Approximate values from a learned model for known or invented materials (not simulated directly).

| crystal | space group | functional | result |
|---|---|---|---|
| Au2BeGeSe4 | I222, no. 23 | ML-HSE | refractive index n 2.7 |
| P63/mmc Zr(0001) on I4/mmm ZrAl3(001) | - | ML-r2SCAN+rVV10 | contact potential difference Φ(Zr) − Φ(ZrAl3) 0.1 eV |